ML-DFT (r2SCAN) predicts that tetragonal SrRuIn (space group P4/nmm) has a lowest bulk plasmon energy of 11 eV.
ML-DFT (r2SCAN) predicts that Pt8Al2Se (space group C2/m) has a lowest bulk plasmon energy of 20 eV.
ML-DFT (r2SCAN) gives NdAlSi (space group P63/mmc) a lowest bulk plasmon energy of 15 eV.
ML-DFT (r2SCAN) predicts that MgCa2ZrBa2 (space group I4mm) has a lowest bulk plasmon energy of 8 eV.
ML-DFT (r2SCAN) gives Pd8Cu7In3 (space group Cmmm) a lowest bulk plasmon energy of 12 eV.
ML-DFT (r2SCAN) gives tetragonal YAg2Zn2C (space group I4/mmm) a lowest bulk plasmon energy of 12 eV.
ML-DFT (r2SCAN) gives rhombohedral Ti5Zn5Ga8Ni3 (space group R3m) a lowest bulk plasmon energy of 15 eV.
ML-DFT (r2SCAN) gives Zr5Ti4Au (space group P4/mmm) a lowest bulk plasmon energy of 15 eV.
ML-DFT (r2SCAN) gives BaSmMg8BiSb (space group Pmma) a lowest bulk plasmon energy of 11 eV.
ML-r2SCAN+rVV10 predicts that AuSnSb2 (space group R-3m) has a lowest bulk plasmon energy of 14 eV.
ML-DFT (r2SCAN) predicts that LaMg3 (space group Pm-3m) has a lowest bulk plasmon energy of 11 eV.
ML-DFT (r2SCAN) gives V4SbC2 (space group Cmcm) a lowest bulk plasmon energy of 20 eV.